Task: estimate the ML-r2SCAN+rVV10 with HSE06 band edges result for the cubic PdAs2(110)/tetragonal HfO2(101) contact (remark: this method failed a lab check).
Answer: electron injection barrier 2.56 eV

Task: estimate the ML-r2SCAN+rVV10 with HSE06 band edges result for the tetragonal ZrAl3(001)/monoclinic AlWO4(20-1) contact (remark: this method failed a lab check).
Answer: electron injection barrier 0.35 eV

Task: estimate the ML-r2SCAN+rVV10 with HSE06 band edges result for the cubic Na(110)/orthorhombic SiSe2(010) contact (remark: this method failed a lab check).
Answer: electron injection barrier 0.28 eV

Task: estimate the ML-r2SCAN+rVV10 with HSE06 band edges result for the cubic YPd3(111)/cubic Bi4Ge3O12(110) contact (remark: this method failed a lab check).
Answer: electron injection barrier 1.77 eV

Q: What does ML-r2SCAN+rVV10 with HSE06 band edges give for the hexagonal ThNi2(10-10)/cubic CdTe(110) contact (remark: this method failed a lab check)?
A: The electron injection barrier is 0.10 eV.

Task: estimate the ML-r2SCAN+rVV10 with HSE06 band edges result for the hexagonal AlTi4N3(0001)/orthorhombic AlGaN2(010) [wurtzite (10-10)] contact (remark: this method failed a lab check).
Answer: electron injection barrier 1.73 eV

Q: What does ML-r2SCAN+rVV10 with HSE06 band edges give for the hexagonal Nb3S4(11-20)/Zr3SiO8(101) [I-42m] contact, fit 2 (remark: this method failed a lab check)?
A: The electron injection barrier is 2.11 eV.

Task: estimate the ML-r2SCAN+rVV10 with HSE06 band edges result for the rhombohedral PtCoO2(0001)/monoclinic PrCuS2(001) contact (remark: this method failed a lab check; 4f levels left out).
Answer: electron injection barrier 1.17 eV

Task: estimate the ML-r2SCAN+rVV10 with HSE06 band edges result for the cubic PrH2(111)/tetragonal Cu2CdSnTe4(001) contact (remark: this method failed a lab check; 4f levels left out).
Answer: electron injection barrier 0.16 eV

Task: estimate the ML-r2SCAN+rVV10 with HSE06 band edges result for the hexagonal Sm(0001)/hexagonal InGaO3(11-20) contact (remark: this method failed a lab check; 4f levels left out).
Answer: electron injection barrier -0.29 eV

Q: What does ML-r2SCAN+rVV10 with HSE06 band edges give for the tetragonal IrO2(110)/tetragonal AcOBr(001) contact (remark: this method failed a lab check)?
A: The electron injection barrier is 3.06 eV.

Task: estimate the ML-r2SCAN+rVV10 with HSE06 band edges result for Pm-3m MgPd(110) on Fm-3m MgO(100), fit 2 (remark: this method failed a lab check).
Answer: electron injection barrier 3.23 eV

Q: What does ML-r2SCAN+rVV10 with HSE06 band edges give for the hexagonal Dy(10-11)/cubic PbSe(111) contact (remark: this method failed a lab check; 4f levels left out)?
A: The electron injection barrier is -0.37 eV.

Q: What does ML-r2SCAN+rVV10 with HSE06 band edges give for the orthorhombic Hf3AlN(001)/trigonal Ge2Sb2Te5(0001) contact (remark: this method failed a lab check)?
A: The electron injection barrier is 0.04 eV.

Q: What does ML-r2SCAN+rVV10 with HSE06 band edges give for the tetragonal Mo2B(001)/triclinic Mg2V2O7(001) contact (remark: this method failed a lab check)?
A: The electron injection barrier is 0.47 eV.

Task: estimate the ML-r2SCAN+rVV10 with HSE06 band edges result for the cubic Cu3Au(100)/trigonal La2O3(0001) contact (remark: this method failed a lab check).
Answer: electron injection barrier 1.98 eV

Task: estimate the ML-r2SCAN+rVV10 with HSE06 band edges result for P63/mmc TaS2(0001) on Fm-3m CaS(100) (remark: this method failed a lab check).
Answer: electron injection barrier 3.11 eV

Q: What does ML-r2SCAN+rVV10 with HSE06 band edges give for the hexagonal Hf(0001)/cubic SnF3(100) contact (remark: this method failed a lab check)?
A: The electron injection barrier is 0.90 eV.

Q: What does ML-r2SCAN+rVV10 with HSE06 band edges give for P6422 TaSi2(10-10) on P61 In2Se3(10-10) (remark: this method failed a lab check)?
A: The electron injection barrier is 0.47 eV.

Q: What does ML-r2SCAN+rVV10 with HSE06 band edges give for the tetragonal Ti5Se4(100)/rhombohedral SrZrN2(10-14) contact (remark: this method failed a lab check)?
A: The electron injection barrier is -0.05 eV.

Q: What does ML-r2SCAN+rVV10 with HSE06 band edges give for the cubic Ca(100)/rhombohedral TlBiS2(01-12) contact (remark: this method failed a lab check)?
A: The electron injection barrier is -0.39 eV.

Q: What does ML-r2SCAN+rVV10 with HSE06 band edges give for the monoclinic NbAs2(001)/trigonal BaSb2O6(11-20) contact (remark: this method failed a lab check)?
A: The electron injection barrier is 0.73 eV.

Task: estimate the ML-r2SCAN+rVV10 with HSE06 band edges result for the cubic ThN(111)/hexagonal MoS2(0001) contact (remark: this method failed a lab check).
Answer: electron injection barrier 0.57 eV

Task: estimate the ML-r2SCAN+rVV10 with HSE06 band edges result for P-6m2 WC(10-10) on P21/m ZrSe3(101) (remark: this method failed a lab check).
Answer: electron injection barrier 0.63 eV

Q: What does ML-r2SCAN+rVV10 with HSE06 band edges give for the orthorhombic Cr3C2(001)/orthorhombic BaGeO3(001) contact (remark: this method failed a lab check)?
A: The electron injection barrier is 0.40 eV.

Q: What does ML-r2SCAN+rVV10 with HSE06 band edges give for the trigonal Ta2C(01-11)/tetragonal CaWO4(001) contact (remark: this method failed a lab check)?
A: The electron injection barrier is 0.92 eV.

Q: What does ML-r2SCAN+rVV10 with HSE06 band edges give for the monoclinic TaSe3(10-1)/orthorhombic BiF3(010) contact (remark: this method failed a lab check)?
A: The electron injection barrier is 1.61 eV.

Task: estimate the ML-r2SCAN+rVV10 with HSE06 band edges result for the cubic NdZn(110)/hexagonal Sc2O2S(0001) contact (remark: this method failed a lab check; 4f levels left out).
Answer: electron injection barrier 0.44 eV

Task: estimate the ML-r2SCAN+rVV10 with HSE06 band edges result for the orthorhombic NiSb2(101)/rhombohedral RbTbSe2(10-14) contact, fit 2 (remark: this method failed a lab check; 4f levels left out).
Answer: electron injection barrier 1.35 eV

Task: estimate the ML-r2SCAN+rVV10 with HSE06 band edges result for Im-3m W(110) on P42/mmc PtS(100) (remark: this method failed a lab check).
Answer: electron injection barrier 0.84 eV

Q: What does ML-r2SCAN+rVV10 with HSE06 band edges give for the cubic Pd3Sn(100)/cubic Ge(100) contact, fit 3 (remark: this method failed a lab check)?
A: The electron injection barrier is 0.63 eV.

Task: estimate the ML-r2SCAN+rVV10 with HSE06 band edges result for the cubic SmRh(110)/cubic Gd2Ti2O7(110) contact (remark: this method failed a lab check; 4f levels left out).
Answer: electron injection barrier 0.55 eV